Machine-learning estimates, not calculations

Task: estimate the ML-predicted r2SCAN+rVV10 result for a cubic NbC (100)/rhombohedral HgIn (01-12) stack.
Answer: interface separation energy 1.1 J/m²

Q: What does ML-predicted r2SCAN+rVV10 give for a cubic Dy2O3 (110)/rhombohedral MgCN2 (11-20) stack?
A: The interface separation energy is 1.2 J/m².

Task: estimate the ML-predicted r2SCAN+rVV10 result for a cubic Tl2PtCl6 (100)/trigonal GaPO4 (10-12) stack.
Answer: interface separation energy 0.3 J/m²

Q: What does ML-predicted r2SCAN+rVV10 give for a tetragonal CoGa3 (001)/cubic GeTe (100) stack (remark: this method failed a lab check: work of separation)?
A: The interface separation energy is 1.6 J/m².

Task: estimate the ML-predicted r2SCAN+rVV10 result for an orthorhombic BaSiO3 (001)/orthorhombic MgB4 (001) stack.
Answer: interface separation energy 1.4 J/m²

Task: estimate the ML-predicted r2SCAN+rVV10 result for P42/mnm TaO2(110) on I4/mcm W2B(211).
Answer: interface separation energy 2.5 J/m²

Task: estimate the ML-predicted r2SCAN+rVV10 result for Fm-3m Al(111) on Pnma Ca2SiO4(010) (remark: this method failed a lab check: work of separation).
Answer: interface separation energy 1 J/m²

Q: What does ML-predicted r2SCAN+rVV10 give for a hexagonal WC (10-11)/orthorhombic KCuO2 (110) stack (remark: this method failed a lab check: work of separation)?
A: The interface separation energy is 3.2 J/m².

Q: What does ML-predicted r2SCAN+rVV10 give for the Mg (0001)/Y2Si2O7 (111) interface (remark: this method failed a lab check: a work of adhesion's change between two substrates)?
A: The work of interfacial separation per unit area is 0.7 J/m².

Task: estimate the ML-predicted r2SCAN+rVV10 result for a cubic TbMg (110)/trigonal PtSe2 (0001) stack.
Answer: interface separation energy 2 J/m²

Q: What does ML-predicted r2SCAN+rVV10 give for a tetragonal MoO2 (100)/cubic VTc (110) stack?
A: The interface separation energy is 3.4 J/m².

Task: estimate the ML-predicted r2SCAN+rVV10 result for a cubic Y2C3 (110)/cubic Pt (111) stack.
Answer: interface separation energy 3.6 J/m²